ML-r²SCAN gives amorphous Ta44La33P23 oxide (remark: a learned potential made the glass) a static dielectric constant ε0 of 15.5.
ML-r²SCAN gives non-crystalline Hf-Y-Al-O (cation ratio Hf:Y:Al = 63:26:11) (remark: a learned potential made the glass) a static dielectric constant ε0 of 18.2.
ML-r²SCAN predicts that non-crystalline Si-In-Ga-O (cation ratio Si:In:Ga = 68:20:12) (remark: a learned potential made the glass) has a static dielectric constant ε0 of 6.17.
ML-r²SCAN gives amorphous Hf82Ta12La6 oxide (remark: a learned potential made the glass) a static dielectric constant ε0 of 19.7.
ML-r²SCAN predicts that non-crystalline Zr-Ta-La-O (cation ratio Zr:Ta:La = 66:24:10) (remark: a learned potential made the glass) has a static dielectric constant ε0 of 23.1.
ML-r²SCAN predicts that non-crystalline Al-Li-Ti-O (cation ratio Al:Li:Ti = 75:13:12) (remark: a learned potential made the glass) has a static dielectric constant ε0 of 9.9.
ML-r²SCAN gives non-crystalline Ta-Y-Al-O (cation ratio Ta:Y:Al = 62:21:17) (remark: a learned potential made the glass) a static dielectric constant ε0 of 16.7.
ML-r²SCAN gives non-crystalline Si₃₁.₂Ti₄.₃O₅₁.₆N₁₂.₉ (remark: a learned potential made the glass) a static dielectric constant ε0 of 5.71.
ML-r²SCAN gives amorphous Zr38P35Al27 oxide (remark: a learned potential made the glass) a static dielectric constant ε0 of 10.0.
ML-r²SCAN gives non-crystalline Nb-doped BaO (11 cation % Nb) (remark: a learned potential made the glass) a static dielectric constant ε0 of 17.5.
ML-r²SCAN predicts that non-crystalline niobium-silicon-arsenic-selenium (13 at.% Nb, 12 at.% Si, 24 at.% As and 51 at.% Se) (remark: a learned potential made the glass) has a static dielectric constant ε0 of 10.6.
ML-r²SCAN gives amorphous As33Te44Se23 (remark: a learned potential made the glass) a static dielectric constant ε0 of 21.0.
ML-r²SCAN gives amorphous La40Fe27Hf19Si14 oxynitride with 25% N (remark: a learned potential made the glass) a static dielectric constant ε0 of 20.1.
ML-r²SCAN predicts that non-crystalline Hf₃₁.₄Lu₆Al₂.₄O₃₀.₁N₃₀.₁ (remark: a learned potential made the glass) has a static dielectric constant ε0 of 23.0.
ML-r²SCAN predicts that melt-quenched amorphous Al0.63Si0.37O0.86N0.55 (remark: a learned potential made the glass) has a static dielectric constant ε0 of 8.4.
ML-r²SCAN gives amorphous Mg52Si48 oxynitride with 37% N (remark: a learned potential made the glass) a static dielectric constant ε0 of 9.0.
ML-r²SCAN predicts that non-crystalline germanium-tellurium (7 at.% Ge and 93 at.% Te) (remark: a learned potential made the glass) has a static dielectric constant ε0 of 36.7.
ML-r²SCAN predicts that non-crystalline germanium-antimony-tellurium (14 at.% Ge, 48 at.% Sb and 38 at.% Te) (remark: a learned potential made the glass) has a static dielectric constant ε0 of 41.8.
ML-r²SCAN gives amorphous Ti56Ta37Nb7 oxide (remark: a learned potential made the glass) a static dielectric constant ε0 of 25.1.
ML-r²SCAN gives amorphous Hf42C22Si22Bi14 oxide (remark: a learned potential made the glass) a static dielectric constant ε0 of 11.9.
ML-r²SCAN predicts that amorphous Si83C17 at 2.364 g/cm³ (remark: a learned potential made the glass) has a static dielectric constant ε0 of 17.7.
ML-r²SCAN predicts that amorphous Al69P19Si12 oxide (remark: a learned potential made the glass) has a static dielectric constant ε0 of 6.43.
ML-r²SCAN gives non-crystalline Bi₃Se₇ (remark: a learned potential made the glass) a static dielectric constant ε0 of 23.5.
ML-r²SCAN predicts that non-crystalline Hf-Te-Al-O (cation ratio Hf:Te:Al = 41:33:26) (remark: a learned potential made the glass) has a static dielectric constant ε0 of 15.1.